Surrogate-model predictions

compound & symmetry & system & functional & result \\
\hline
germanium & - & Sn on the Ge site next to substitutional Zn on the Ge sublattice & ML-HSE06 & charge-neutral pair binding energy 0.1 eV \\
zinc-blende GaSb & F-43m & one Zn atom in place of a host Ga atom as a nearest neighbour of the O interstitial & estimated HSE06 & energy gain upon Zn_Ga(-1) + O_i(0) → Zn_Ga–O_i(-1) 0.02 eV \\